Approximate values from a learned model for possibly hypothetical materials (not calculations):

- (110)-oriented orthorhombic AgSr₂GaS₄ surface (Pmn2₁), from the bulk band edges: ML-HSE06 ionization energy 5.25 eV
- Zr2WSiS8 (P21): ML-r2SCAN+rVV10 shear modulus 20.1 GPa